Surrogate-model predictions

formula & method & remark & result \\
\hline
R-3 CrI3(0001) on Fm-3m SrF2(111) & estimated r²SCAN+rVV10 & - & work of separation (WoS) 0.21 J m⁻² \\
W$_{2}$B(101) covered by Ce(111) & estimated r²SCAN+rVV10 & this method has passed no lab check, and failed one on pairs that react & interfacial cleavage energy 4 J m⁻² \\
TaNi$_{3}$(001) [Pmmn]/ZnGeN$_{2}$(100) [Pna2$_{1}$] interface & estimated r²SCAN+rVV10 & this method failed a lab check: work of separation & work of separation (WoS) 2.98 J m⁻² \\
LaS(100) [Fm-3m]/VNi$_{3}$(112) [I4/mmm] interface & estimated r²SCAN+rVV10 & - & work of separation (WoS) 2.46 J m⁻² \\
I4/mmm Ba2ZrO4(110) on Cmc21 Zn2PN3(100) & estimated r²SCAN+rVV10 & - & work of separation (WoS) 0.95 J m⁻² \\
Cu(100) [Fm-3m]/TbHg(110) [Pm-3m] interface & estimated r²SCAN+rVV10 & - & work of separation (WoS) 2.67 J m⁻² \\
P21/m ZrTe3(001) on P63/m Ti3Se4(10-10) & estimated r²SCAN+rVV10 & - & work of separation (WoS) 0.96 J m⁻² \\
Rh$_{2}$P(110) [Fm-3m]/Pd$_{3}$B(010) [Pnma] interface & estimated r²SCAN+rVV10 & - & work of separation (WoS) 2.62 J m⁻² \\
YPd$_{3}$(111) [Pm-3m]/PbS(100) [Fm-3m] interface & estimated r²SCAN+rVV10 & this method failed a lab check: work of separation & work of separation (WoS) 1.68 J m⁻² \\
Hf$_{5}$Si$_{3}$(10-10) [P6$_{3}$/mcm]/La$_{2}$O$_{2}$Se(01-11) [P-3m1] interface & estimated r²SCAN+rVV10 & this method failed a lab check: work of separation & work of separation (WoS) 1.76 J m⁻² \\
TaNi$_{2}$(110) [I4/mmm]/SbI$_{3}$(0001) [R-3] interface & estimated r²SCAN+rVV10 & this method failed a lab check: work of separation & work of separation (WoS) 1.01 J m⁻² \\
TaO$_{2}$(110) [P4$_{2}$/mnm]/Ba$_{2}$HfS$_{4}$(001) [I4/mmm] interface & estimated r²SCAN+rVV10 & this method failed a lab check: work of separation & work of separation (WoS) 1.07 J m⁻² \\